Surrogate-model predictions (not simulated directly).

Compound; Space group; Case; Functional; Remark; Result
SiSn4Ge3As8; P-1; temperature: 300; ML-r2SCAN+D4; -; mean lattice thermal conductivity with one isotope of each element at 300 K by the Boltzmann equation in r2SCAN 6.2 W/(m K)
amorphous S24C71Te5; -; -; ML-r²SCAN; a learned potential made the glass; static dielectric constant 9.2
Ta3Nb2; R-3m; -; ML-r²SCAN; -; bulk modulus 192 GPa
amorphous Si79Na8Cu8Sr5 oxide; -; -; ML-r²SCAN; a learned potential made the glass; static dielectric constant 5.08
calcium molybdenum oxide; I4_1/a; Tb_Ca center, at the chemical potential limit most favorable to the defect; ML-r2SCAN with HSE06 band edges; further charges may be stable; formation energy with Fermi level in mid gap -1.26 eV
LaYGe12Rh8; R3m; neutral Ge vacancy, Ge-rich; ML-r²SCAN; -; defect formation energy 1.01 eV
Y2Al9Fe3Pt5; P2/m; -; ML-r²SCAN; -; energy of formation -0.83 eV per atom
FrPbF3; R3c; -; ML-r²SCAN; -; electronic permittivity 2.86
BaCr10S16; P-1; neutral V_S center, S-rich conditions; ML-r2SCAN+rVV10; -; defect formation energy 2.74 eV
Zr2InN(0001)/silver(100); -; -; ML-r2SCAN+rVV10; this method failed a lab check; work of separation 3.28 J/m²
SrSi6N8(010)/TlAgTe(100) heterostructure; -; -; ML-r2SCAN+rVV10 with HSE06 band edges; -; valence offset (film less substrate) -1.70 eV
junction between In0.5625Al0.4375As0.0625P0.9375 and In0.375Ga0.625As0.3125P0.6875 (substrate: GaAs(001)); -; -; ML-HSE06+SOC; this method failed a lab check; hole barrier from the first layer into the second -0.37 eV
CaCuF4; Cm; -; ML-r2SCAN+rVV10; -; hole mass 19.0 m_e
Mg6Pd5Cu; Immm; Pd vacancy (V_Pd) diffusion, path: the easiest; ML-r2SCAN on a learned potential's paths; -; migration barrier 1.27 eV
KCaBiF6; P-31c; (0001) surface; ML-r²SCAN; -; ionization potential 6.51 eV
double-layer CaCl2(H2O)2; -; -; ML-r2SCAN+rVV10; this method failed a lab check; work of separation 0.410 J/m²